Estimated by a model fitted to DFT

* tetragonal Si₃Ge (112) [diamond structure (110)] grown on cubic Mg₂Ge (110): ML-r2SCAN+rVV10 work of separation 1.79 J/m²
* hexagonal Hf₂S (10-12) grown on cubic ZrN (100): ML-r2SCAN+rVV10 work of separation 3.11 J/m²
* monoclinic NbSb₂ (001) grown on tetragonal HfO₂ (001): ML-r2SCAN+rVV10 (remark: this method failed a lab check: work of separation) work of separation 1.64 J/m²
* Cmcm Pd3S(111) on P4/mbm V3B2(100): ML-r2SCAN+rVV10 work of separation 4.64 J/m²
* orthorhombic CuSe₂ (101) grown on cubic GaP (100): ML-r2SCAN+rVV10 (remark: this method failed a lab check: work of separation) work of separation 0.78 J/m²
* tetragonal TiAl₃ (001) grown on orthorhombic Ni₂Ge (001): ML-r2SCAN+rVV10 work of separation 4.26 J/m²
* cubic LaS (100) grown on tetragonal In (001): ML-r2SCAN+rVV10 work of separation 1.12 J/m²
* cubic Li (111) grown on cubic Rh (100): ML-r2SCAN+rVV10 work of separation 3.41 J/m²
* rhombohedral CaMgC₂O₆ (10-11) grown on monoclinic Te₂O₅ (001): ML-r2SCAN+rVV10 work of separation 0.55 J/m²
* I4/m Ti4O5(100) on I4/mmm MoSi2(001): ML-r2SCAN+rVV10 work of separation 2.62 J/m²
* P63/mmc PdTe(10-11) on Cmce Ga(001): ML-r2SCAN+rVV10 work of separation 1.46 J/m²
* I41/a SrMoO4(001) on Pca21 HfO2(100): ML-r2SCAN+rVV10 work of separation 1.49 J/m²